Y4GeAsPSe (P2/m) was studied in ML-r2SCAN, where its compression modulus equals 79 GPa. A Ti interstitial in Pt2TiO6 (P-31m) (at the chemical potential limit most favorable to the defect) was studied in ML-r2SCAN with HSE06 band edges (remark: further charges may be stable), where its formation energy (EF = Eg/2) equals 3.96 eV. an Au(110) contact to ML WSSe (S side down) was studied in ML-r2SCAN+rVV10 with HSE06 band edges (remark: this method failed a lab check), where its n-type Schottky barrier height equals 0.48 eV. Within ML-r2SCAN, Ca6Ga4Cu6Ni6Ag11 (Cm) is found to have a heat of formation of -0.17 eV per atom. Within ML-r2SCAN+rVV10 with HSE06 band edges, a PtTe2 contact to ML BiOBr (remark: this method failed a lab check) is found to have an n-type Schottky barrier height of -0.28 eV. the junction between AlP and InAlAs (In fraction 0.4375), coherently strained to (001)-oriented GaAs was studied in ML-HSE06 with spin–orbit coupling (remark: this method failed a lab check), where its valence band step from In0.4375Al0.5625As to AlP equals -0.74 eV. Within ML-HSE06, TaMoO4 (I41md) is found to have a heat of formation of -2.44 eV per atom. amorphous S95Sc5 oxynitride with 28% N was studied in ML-r2SCAN (remark: a learned potential made the glass), where its formation energy equals -1.63 eV per atom.